Machine-learning estimates, not calculations

| Compound | Space group | System | Method | Result |
|---|---|---|---|---|
| bixbyite In2O3 | - | beryllium at an indium site paired with a N_i interstitial | ML-HSE06 | complex binding energy with E_F at the conduction band's bottom 0.71 eV |
| 4H-SiC | - | Cd on Si's site next to interstitial N | ML-HSE06 | stabilization energy of the pair in Cd_Si(-2) + N_i(0) → Cd_Si–N_i(-2) 0.28 eV |
| zinc-blende GaAs | - | Mn on Ga's site next to interstitial K | ML-HSE06 | pair binding energy at total charge 0 0.48 eV |
| wurtzite GaN | - | nearest-neighbour pair of a single Ti atom replacing Ga and Se substituting for N | ML-estimated HSE06 | pair binding energy for a Fermi level at mid-gap -0.49 eV |
| rhombohedral LaAlO3 | R-3c | nearest-neighbor pair of an aluminum interstitial and substitutional molybdenum on the lanthanum sublattice | ML-HSE06 | binding energy (positive if they attract) (Fermi level at the conduction band's bottom) 3.3 eV |
| hafnon, HfSiO4 | - | Cl on O's site next to Si on Hf's site | estimated HSE06 | binding energy evaluated at the conduction band's bottom 0.86 eV |
| Hf0.5Zr0.5O2 in hafnia's polar orthorhombic form, with Hf and Zr in alternate (001) planes | - | Be on Zr's site next to Ca on Zr's site | surrogate HSE06 | binding energy of the complex formed via Be_Zr(-1) + Ca_Zr(0) → Be_Zr–Ca_Zr(-1) 1.57 eV |
| m-HfO2 | - | extra Ni atom between lattice sites with Cu at an interstitial site as its nearest neighbour | ML-estimated HSE06 | charge-conserving binding energy for Cu_i(+1) + Ni_i(0) → Cu_i–Ni_i(+1) 0.43 eV |
| baddeleyite (ZrO2) | - | 1NN complex of S on the O sublattice with Cl substituting for O | estimated HSE06 | energy gain upon Cl_O(+1) + S_O(+2) → Cl_O–S_O(+3) 0.27 eV |
| diamond | - | K_i defect immediately neighbouring the S-on-C substitution | ML-predicted HSE06 | binding energy (positive if they attract) (Fermi level at mid-gap) -0.33 eV |
| diamond cubic Si | Fd-3m | first-neighbour pair formed by Pt occupying one Si site and interstitial Fe | estimated HSE06 | binding energy, neutral complex from neutral partners 0.99 eV |
| cuprite Cu2O | - | N on O's site next to a vacancy of O | ML-predicted HSE06 | stabilization energy of the pair in N_O(0) + v_O(0) → N_O–v_O(0) 0.08 eV |
| alpha-Al2O3 | - | extra H atom between lattice sites and In occupying one Al site side by side | ML-HSE06 | binding energy of the +1 complex 0.15 eV |
| zinc-blende CdTe | F-43m | nearest-neighbor pair of a Fe_i interstitial and a Ba atom occupying a Cd site | ML-HSE06 | binding energy of the complex formed via Ba_Cd(0) + Fe_i(+1) → Ba_Cd–Fe_i(+1) 0.1 eV |
| diamond-cubic Ge | - | K interstitial paired with Sn substituting for Ge at nearest-neighbour distance | ML-estimated HSE06 | association energy for Sn_Ge(0) + K_i(+1) → Sn_Ge–K_i(+1) 0.06 eV |